Ni₂CuTa in Cmm2 / ML-r2SCAN / SOC-corrected cohesive energy 5.32 eV per atom
Ho2HgB4O10 in P21/c / ML-r2SCAN / vibrational free energy at 50 K 99.5 meV atom⁻¹
trigonal CuScS₂(112̄0) with a cubic aluminum phosphide (110) overlayer / ML-r²SCAN+rVV10 / shortest film–substrate distance 2.26 Å
CuNaPO₄ in P1̄ / ML-r²SCAN and HSE06 / birefringence Δn 0.108
Ru4AlSi3 in P4/mmm / ML-r2SCAN / atomic volume 12.4 Å3/atom
Ba₂GeTe₂S₂ in P2₁/m, at 300 K / ML-r²SCAN+rVV10 / anharmonic phonon line width in % of frequency (heat-capacity-weighted average) 2.39
ordered YGa₁.₅Al₀.₅ in Cm / ML-r2SCAN / A^U 0.31
C₄H₆AgN₃O₅ in Pnma / ML-r²SCAN+rVV10 / predicted bandgap volume deformation potential α_V 2.55 eV